Machine-learning estimates, not calculations

crystal & space group & system & theory & result \\
\hline
C54 TiSi$_{2}$ & Fddd, no. 70 & vacancy-assisted diffusion of substitutional nitrogen on titanium sites & surrogate r2SCAN meta-GGA & migration barrier 3.74 eV \\
zinc-blende ZnTe & F$\bar{4}$3m, no. 216 & hafnium interstitial migration, doubly positive & ML-estimated HSE06 hybrid DFT & migration barrier 1.43 eV \\
wurtzite GaN & P6$_{3}$mc, no. 186 & gallium-site vacancy paired with the oxygen interstitial & surrogate HSE06 hybrid DFT & E$_{bind}$ (isolated defects minus complex) for neutral pair from neutral constituents 2.42 eV \\
β-Si$_{3}$N$_{4}$ & P6$_{3}$/m, no. 176 & silicon on the nitrogen site paired with an yttrium-on-silicon substitution & estimated HSE06 hybrid DFT & E$_{bind}$ (isolated defects minus complex) for (Si$_\text{N}$–Y$_\text{Si}$)[+4] from Si$_\text{N}$[+2] + Y$_\text{Si}$[+1] + h⁺ 5.28 eV \\